Properties predicted by machine learning for possibly hypothetical materials.

CoFe(PO4)F (Cc) was studied in ML-PBEsol+U, where its optical permittivity ε_opt equals 3.4.
Be1 H4 N1 Nb1 O4 (P-1, #2) was studied in ML-HSE06, where its optical permittivity ε_opt equals 3.0.
Ag1 F6 Sr1 (P-1, #2) was studied in ML-HSE06, where its optical permittivity ε_opt equals 3.5.
Ni2(TeO3)F2 (Pnma) was studied in ML-r2SCAN+U and HSE06, where its optical permittivity ε_opt equals 3.5.
Within ML-r2SCAN, Gd2O2(SeO3) (C2/c) is found to have an optical permittivity ε_opt of 3.8.
Within ML-HSE06, O4 Sc2 Zn1 (Fd-3m, #227) is found to have an optical permittivity ε_opt of 3.8.
Zr3Ge4S2O20 (P21) was studied in ML-r2SCAN, where its ion-clamped dielectric constant (r²SCAN) equals 3.0.
Within ML-r2SCANh, La2 Mn1 O6 (C2/c, #15) is found to have an optical permittivity ε_opt of 4.6.
RbLiC2 (P4/nmm) was studied in ML-r2SCAN, where its ion-clamped dielectric constant (r²SCAN) equals 2.8.
Ba1 H2 Ra1 Te1 (C2, #5) was studied in ML-r2SCAN, where its ion-clamped dielectric constant (r²SCAN) equals 5.0.
Ag5 Bi1 O4 (P21/c, #14) was studied in ML-r2SCAN, where its optical permittivity ε_opt equals 7.0.
O3 S1 (Pnma, #62) was studied in ML-HSE06, where its optical permittivity ε_opt equals 2.4.